Ir₂Sr₃Ge₃ [Pm] / ML-r2SCAN / shear sound velocity 1.97 km s⁻¹
CsClO₄ [F4̄3m] / ML-r2SCAN / shear sound velocity 1.43 km s⁻¹
ReLi₃Y₄ [Pmmm] / ML-r2SCAN / shear sound velocity 2.08 km s⁻¹
Co₄RhBaP₄ [P4/mmm] / ML-r2SCAN / shear sound velocity 3.23 km s⁻¹
LiHfGeTaO₆ [R3m] / ML-r2SCAN / shear sound velocity 2.64 km s⁻¹
AuHfPt₂ [P6̄m2] / ML-r2SCAN / shear sound velocity 1.88 km s⁻¹
PtBaF₆ [R3̄] / ML-r2SCAN+U / shear sound velocity 1.88 km s⁻¹
K₄GeBr₃N₂H₄ [P2₁/c] / ML-r2SCAN / shear sound velocity 1.73 km s⁻¹
Be3Zn3Hg2Te8 [P-43m] / ML-r2SCAN+rVV10 / shear sound velocity 2.00 km s⁻¹
Rh₄Ir₄Ga₈Y₃Ca [C2] / ML-r2SCAN / shear sound velocity 2.30 km s⁻¹
SnCo₄Si₃ [Pm] / ML-r2SCAN / shear sound velocity 3.59 km s⁻¹
PaMnCSb [P4/nmm] / ML-r2SCAN / shear sound velocity 2.29 km s⁻¹
CaAg₄Si₂S₇ [Cc] / ML-r2SCAN / shear sound velocity 1.86 km s⁻¹
Hg₃Rb₂Br₈ [C2/m] / ML-r2SCAN+rVV10 / shear sound velocity 0.960 km s⁻¹
Rh₆In₅Al₁₀Y₄Ca₈ [P2/m] / ML-r2SCAN / shear sound velocity 2.80 km s⁻¹
Tb₁₃Gd₃O₂₄ [C2] / ML-r2SCAN / shear sound velocity 2.83 km s⁻¹